Estimated by a model fitted to DFT

ScAl3(100) covered by δ-NbN(100) by ML-predicted r2SCAN+rVV10 => interfacial work of separation 1.84 J m-2